Neural-network predictions for possibly hypothetical materials.

[ML-HSE06 hybrid DFT] monoclinic LiAcHf₂N₄ in No. 15: estimated band gap = 1.39 eV
[ML-r2SCAN meta-GGA] ZrO₂ with a crystalline Y₃RuN₄ overlayer (remark: a learned potential made the glass): unrelaxed work of separation = 2.68 J/m²
[ML-r2SCAN meta-GGA] orthorhombic Ta₂Ni₃Se₈ in No. 55, neutral Se vacancy, selenium-rich environment: defect formation energy = 2.16 eV
[ML-r²SCAN+rVV10] rhombohedral Li₆UO₆ in No. 166, neutral Li vacancy, lithium-rich environment: defect formation energy = 4.57 eV